Machine-learning estimates, not calculations

## α-quartz SiO2, interstitial Cu next to interstitial O
ML-HSE06 results
binding energy associated with Cu_i(-1) + O_i(-2) → Cu_i–O_i(-3): -0.59 eV

## diamond cubic Si, P atom occupying a Si site paired with an extra, interstitial C atom
surrogate HSE06 results
binding energy (positive if they attract) (P_Si(+1) + C_i(-1) + e⁻ → P_Si–C_i(-1)): 1.11 eV

## hexagonal La2O3, interstitial Li immediately neighbouring interstitial N
ML-predicted HSE06 results
remark: shallow levels aren't counted
(+2/0) level measured from the valence band maximum: 2.39 eV

## GaSb, Si_Ga bound to a nearest-neighbour Ga vacancy in the 0 charge state, zinc-blende
ML-r2SCAN results
energy barrier for diffusion (excluding formation): 1.69 eV

## monoclinic HfO2, extra H atom between lattice sites in the first coordination shell of Fe on the Hf sublattice
surrogate HSE06 results
remark: shallow levels aren't counted
E_C − ε(+2/+1): 5.34 eV

## cubic Sc2O3, Ba on Sc's site next to interstitial H
surrogate HSE06 results
remark: shallow levels aren't counted
thermodynamic charge transition level (+2/+1) from the valence band: 0.68 eV

## wurtzite AlN, As_N-Zn_Al complex
estimated HSE06 results
binding energy for As_N(+2) + Zn_Al(0) → As_N–Zn_Al(+2): 2.26 eV

## BAs (F-43m), C interstitial in the -1 charge state, zinc-blende
ML-predicted r2SCAN results
activation energy for migration: 1.19 eV

## GaP (F-43m), -2 state of vacancy-assisted O on P sites (with V_P), zinc-blende
ML-estimated r2SCAN results
kinetic barrier to long-range diffusion: 2.7 eV

## HfZrO4 (Pc), complex of one Al atom in place of a host Zr atom and the O vacancy at nearest-neighbour separation, an ordered alloy
estimated HSE06 results
binding energy of the neutral pair: 3.53 eV

## sapphire (Al2O3), Li_Al substitutional defect in the first coordination shell of a single Ti atom replacing Al
estimated HSE06 results
binding energy (positive if they attract) (Fermi level at the conduction band's bottom): -0.91 eV

## zinc-blende InP (F-43m), C substituting for In as a nearest neighbour of La on the In sublattice
ML-predicted HSE06 results
binding energy evaluated at the valence band's top: 0.48 eV

## InGaZnO4 (P2/m), substitutional B on the Zn site directly beside B at a site normally held by Zn, an ordered alloy
ML-HSE06 results
pair binding energy at total charge +2: 0.1 eV

## sinoite (Si2N2O), P on N's site next to Te on O's site
surrogate HSE06 results
energy lowering upon pairing, P_N(0) + Te_O(+1) → P_N–Te_O(+1): 0.66 eV

## 4H-SiC, substitutional Be on the C site adjacent to substitutional Ag on the C site
estimated HSE06 results
energy released by the reaction Ag_C(+1) + Be_C(0) → Ag_C–Be_C(+1): 2.58 eV

## cubic BN, Cl_N-O_N complex
estimated HSE06 results
binding energy of the +1 complex: 1.45 eV

## α-quartz GeO2 (P3121), Mg-on-Ge substitution as a nearest neighbour of one F atom in place of a host O atom
ML-estimated HSE06 results
binding energy (positive if they attract) (F_O(+1) + Mg_Ge(+1) → F_O–Mg_Ge(+2)): 1.11 eV

## rhombohedral LaAlO3 (R-3c), Al vacancy next to the Cu interstitial
estimated HSE06 results
stabilization energy of the pair in v_Al(-3) + Cu_i(+1) → v_Al–Cu_i(-2): 2.13 eV

## bulk 2H-MoS2, Li on Mo's site next to Te on S's site
surrogate HSE06 results
binding energy (Fermi level at mid-gap): 0.91 eV

## diamond (C), S_C-O_i pair
ML-predicted HSE06 results
binding energy (positive if they attract) (S_C(0) + O_i(0) → S_C–O_i(0)): 4.39 eV

## hafnon, HfSiO4, interstitial N beside C on the Si site
estimated HSE06 results
remark: shallow levels aren't counted
energy of the +1/0 transition above the valence band top: 3.1 eV

## SnO (P4/nmm), K_i in the +1 charge state, tetragonal
surrogate HSE06 results
migration barrier: 0.52 eV

## β-Ga2O3, W on Ga's site next to interstitial Li
ML-HSE06 results
remark: shallow levels aren't counted
+4/+3 level, VBM-referenced: 1.48 eV

## bixbyite In2O3, Cu interstitial beside substitutional Ga on the In sublattice
surrogate HSE06 results
binding energy (positive if they attract) (Fermi level at mid-gap): 0.46 eV

## zinc-blende ZnTe, 0 state of interstitial Pt atoms
ML-HSE06 results
long-range migration barrier: 0.59 eV

## beta-Si3N4 (P63/m), nearest-neighbour configuration of Fe substituting for Si and one As atom in place of a host Si atom
ML-predicted HSE06 results
binding energy (positive if they attract) (As_Si(-1) + Fe_Si(-2) → As_Si–Fe_Si(-3)): -0.56 eV

## wurtzite BeO (P63mc), F occupying one O site as a nearest neighbour of Br on the O sublattice
ML-HSE06 results
binding energy (positive if they attract) (between neutral defects): 2.84 eV

## rutile TiO2, nearest-neighbor pair of a silicon atom occupying an oxygen site and fluorine in place of one oxygen atom
surrogate HSE06 results
binding energy (positive if they attract) (F_O(0) + Si_O(-1) → F_O–Si_O(-1)): 0.18 eV

## zinc-blende ZnS, Cl_S substitutional defect in the first coordination shell of one Sc atom in place of a host Zn atom
ML-HSE06 results
remark: shallow levels aren't counted
depth of the +2/+1 level below the CBM: 0.93 eV

## wurtzite GaN (#186), complex formed by a vanadium interstitial and a Mn-for-Ga substitution
surrogate HSE06 hybrid DFT results
binding energy (positive if they attract) (Mn_Ga(0) + vanadium_i(+3) → Mn_Ga–vanadium_i(+3)): 0.64 eV

## ZrO2 (P21/c), Co in interstitial configuration with charge +1, monoclinic
estimated r2SCAN results
hopping barrier for long-range diffusion: 2.81 eV

## alpha-Ge, In on Ge's site next to Si on Ge's site
ML-estimated HSE06 results
neutral complex dissociation energy: 0 eV